Machine-learning estimates, not calculations

Task: estimate the ML-estimated r2SCAN+rVV10 result for MgCl<sub>2</sub>(0001) with a Zn<sub>2</sub>SnO<sub>4</sub>(101) [spinel (111)] overlayer.
Answer: work of separation 0.4 J/m²

Task: estimate the ML-estimated r2SCAN+rVV10 result for Al(111) on a diamond-structured C(110) substrate (remark: this method failed its lab check).
Answer: work of separation 3.5 J/m²

Q: What does ML-estimated r2SCAN+rVV10 give for Sr<sub>3</sub>SnO(100) with an In(001) overlayer?
A: The work of separation is 1.2 J/m².

Q: What does ML-estimated r2SCAN+rVV10 give for Fd-3m SrPd2(111) on P63/mmc Sm(0001)?
A: The work of separation is 2.1 J/m².

Task: estimate the ML-estimated r2SCAN+rVV10 result for Au(001) on a MgTiO<sub>3</sub>(0001) substrate (remark: this method failed a lab check: a work of adhesion's change between two substrates).
Answer: work of separation 0.8 J/m²

Task: estimate the ML-estimated r2SCAN+rVV10 result for BaSe<sub>3</sub>(100) with a GeSb<sub>2</sub>Te<sub>4</sub>(0001) overlayer.
Answer: work of separation 0.3 J/m²

Task: estimate the ML-estimated r2SCAN+rVV10 result for P63mc KSnAs(10-10) on Pm-3m KHgF3(100).
Answer: work of separation 1.6 J/m²

Q: What does ML-estimated r2SCAN+rVV10 give for Pm-3m Pd3Sn(111) on P-3m1 ZrS2(0001) (remark: this method failed a lab check: work of separation)?
A: The work of separation is 0.8 J/m².